Estimated by a model fitted to DFT

formula & space group & case & theory & remark & result \\
\hline
α-Al$_2$O$_3$ & R-3c, No. 167 & oxygen interstitial next to substitutional tin on the aluminum site & estimated HSE & shallow levels aren't counted & charge-state transition level (3-/-) referenced to the VBM 6.43 eV \\
baddeleyite-type HfO$_2$ & - & substitutional selenium on the oxygen site next to substitutional boron on the hafnium site & ML-estimated HSE & shallow levels aren't counted & charge-state transition level (3-/2-) referenced to the VBM 5.45 eV \\
wurtzite AlN & P6$_3$mc, No. 186 & vanadium at an interstitial site next to substitutional oxygen on the nitrogen site & ML-HSE & shallow levels aren't counted & charge-state transition level (2+/3+) referenced to the VBM 1.95 eV \\
rutile SnO$_2$ & P4$_2$/mnm, No. 136 & substitutional magnesium on the tin site next to substitutional carbon on the tin site & ML-estimated HSE & shallow levels aren't counted & charge-state transition level (2-/-) referenced to the VBM 1.71 eV \\